| compound | symmetry | functional | result |
|---|---|---|---|
| Hf2BRh | P4/mmm, tetragonal | ML-r2SCAN | E_f -0.77 eV per atom |
| Sc5InTe6 | Pmma | ML-r2SCAN | B_0 50.1 GPa |